Surrogate-model predictions

zincblende GaAs, Mn on the Ga site adjacent to Sn on the Ga site by surrogate DFT-HSE06 (remark: shallow levels aren't counted) => donor level (0/+) above Ev 0.13 eV
Si2N2O [Cmc21], As on N's site next to C on N's site by estimated DFT-HSE06 (remark: shallow levels aren't counted) => acceptor level (-/0) above Ev 2.87 eV
wurtzite GaN [P63mc], Cl on N's site next to Fe on Ga's site by ML-DFT-HSE06 (remark: shallow levels aren't counted) => double donor level (+/2+) above Ev 1.22 eV
2H-MoS2, B on the Mo site adjacent to a vacant Mo site by ML-DFT-HSE06 (remark: shallow levels aren't counted) => double acceptor level (2-/-) above Ev 0.7 eV
wurtzite ZnO, Si on the O site adjacent to Ta on the Zn site by estimated DFT-HSE06 (remark: shallow levels aren't counted) => triple donor level (2+/3+) above Ev 1.74 eV
hexagonal La2O3 [P-3m1, No. 164], Li on the La site adjacent to N on the O site by ML-estimated DFT-HSE06 (remark: shallow levels aren't counted) => transition level (2-/0) above Ev 2.57 eV
alpha-quartz SiO2, Li at an interstitial site adjacent to a Si interstitial by estimated DFT-HSE06 (remark: shallow levels aren't counted) => donor level (0/+) above Ev 4.87 eV
InGaZnO4 [P2/m, No. 10], Ca on the Zn site adjacent to K on the Zn site, an ordered alloy by ML-DFT-HSE06 (remark: shallow levels aren't counted) => donor level (0/+) above Ev 0.63 eV
BN [F-43m], Ni on B's site next to P on N's site by estimated DFT-HSE06 (remark: shallow levels aren't counted) => double acceptor level (2-/-) above Ev 4.69 eV
HfO2 [Pca21], W on Hf's site next to Y on Hf's site by ML-estimated DFT-HSE06 (remark: shallow levels aren't counted) => double acceptor level (2-/-) above Ev 4.97 eV
β-Si3N4 [P63/m], Ti on Si's site next to Zr on Si's site by ML-estimated DFT-HSE06 (remark: shallow levels aren't counted) => acceptor level (-/0) above Ev 3.48 eV
baddeleyite (ZrO2), Al on the Zr site adjacent to W on the Zr site by ML-estimated DFT-HSE06 (remark: shallow levels aren't counted) => double acceptor level (2-/-) above Ev 4.97 eV
bixbyite In2O3, Sc on the In site adjacent to F at an interstitial site by ML-predicted DFT-HSE06 (remark: shallow levels aren't counted) => donor level (0/+) above Ev 0.49 eV
Si-I, Be substitutional adjacent to a Si interstitial by ML-estimated DFT-HSE06 (remark: shallow levels aren't counted) => donor level (0/+) above Ev 0.35 eV
HfZrO4 [Pc, No. 7], Fe at an interstitial site adjacent to K at an interstitial site, an ordered alloy by surrogate DFT-HSE06 (remark: shallow levels aren't counted) => double donor level (+/2+) above Ev 3.41 eV
rutile TiO2, In on the Ti site adjacent to Re on the Ti site by estimated DFT-HSE06 (remark: shallow levels aren't counted) => donor level (0/+) above Ev 2.54 eV